Machine-learning estimates, not calculations

| Crystal | Functional | Remark | Interface separation energy [J/m²] |
|---|---|---|---|
| film of Ta2Se(001) on Ag2GeO3(001) | ML-estimated r²SCAN+rVV10 | this method failed a lab check: work of separation | 0.74 |